Neural-network predictions (not calculations)

[ML-r²SCAN] CuLaO2 (P63/mmc): Tr(κL)/3 of the isotopically pure material at 300 K (BTE, r2SCAN functional) = 13 W/(m K)
[an ML model of a dielectric-dependent hybrid+SOC] junction between β-In0.5Ga1.5O3 and β-In0.25Ga1.75O3 grown on β-Ga2O3(−201) (remark: this method failed a lab check): valence-band edge of β-In0.5Ga1.5O3 above that of β-In0.25Ga1.75O3 = 0.2 eV
[ML-r²SCAN] Rb3As5O9 (P31m): effective mass of electrons = 1.0 m0
[ML-r²SCAN] MnFe2B2 (manganese iron boride) (Cmmm): bulk modulus = 214 GPa
[ML-r2SCAN+rVV10 with HSE06 band edges] Amm2 BaTiO3(010) on F-43m CuBr(110): valence-band edge of BaTiO3 above that of CuBr = -2.3 eV
[ML-r²SCAN] Ce2MgSi2 (cerium magnesium silicide) (P4/mbm): heat of formation = -0.7 eV atom⁻¹
[ML-r²SCAN] Y3Si5 on AlN(10-10): interfacial energy σ = 1.5 J/m^2
[an ML model of a dielectric-dependent hybrid+SOC] junction between β-Al0.5In0.25Ga1.25O3 and β-Al0.5In0.5GaO3 grown on β-Al1.5In0.25Ga0.25O3(001) (remark: this method failed a lab check): conduction-band edge of β-Al0.5In0.5GaO3 above that of β-Al0.5In0.25Ga1.25O3 = -0.3 eV
[ML-r2SCAN+U] NiSnF4 (nickel tin fluoride) (C2): G-modulus = 20 GPa
[ML-r2SCAN+rVV10 with HSE06 band edges] Ti3AlC2(0001)/WSe2(0001) Schottky contact (remark: this method failed a lab check): Schottky barrier height for electrons = 0.6 eV
[ML-r²SCAN] amorphous silicon scandium oxynitride (Si0.53Sc0.47O1.015N0.5) (remark: a learned potential made the glass): ΔEf = -2.6 eV atom⁻¹
[ML-r2SCAN+rVV10 with HSE06 band edges] DyNiSb(110) covered by LaTaO4(100) (remark: 4f levels left out): valence-band edge of LaTaO4 above that of DyNiSb = -4.3 eV
[ML-r²SCAN] SrIrO4 (strontium iridium oxide) (P2/c), at 300 K: isotope-pure lattice thermal conductivity (LTC) = 2.9 W/(m K)
[ML-r2SCAN+rVV10 with HSE06 band edges] hexagonal GaN(11-20) covered by BaNiF6(10-10): valence-band edge of BaNiF6 above that of GaN = -3.0 eV
[ML-r²SCAN] TlLuO2 (P321): hole mass = 0.9 m0
[ML-r2SCAN+U] La3Mo2O10 (lanthanum molybdenum oxide) (P1): hole mass = 14 m0
[ML-r2SCAN with HSE06 band edges] PdSi on ZnO(10-10) (remark: this method failed a lab check): Schottky barrier height for electrons = -0.1 eV
[ML-r2SCAN+rVV10 with HSE06 band edges] RhTe2/1L BiOI junction (remark: this method failed a lab check): Schottky barrier height for electrons = 0.2 eV
[ML-r²SCAN] Sc2PdGa2 (Fm-3m): G-modulus = 46 GPa
[ML-r2SCAN+rVV10] NiGe(210) (MnP structure) covered by Pt(111) (remark: this method failed a lab check): separation work = 3.2 J/m^2
[ML-r2SCAN+U] V2(SbO4)3 (C2/c) (remark: without LO-TO splitting): ω_max(Γ) = 922 cm⁻¹
[ML-r²SCAN] Sn7IrO16 (tin iridium oxide) (Immm), (1 0 1) surface plane: E_surf = 1.4 J/m^2
[ML-r²SCAN] BaInP2N5 (P212121): Tr(κL)/3 of the isotopically pure material at 300 K (BTE, r2SCAN functional) = 4 W/(m K)
[ML-r²SCAN] Sc-Mn-Sn compound Sc2MnSn2 (C2/m): G-modulus = 40 GPa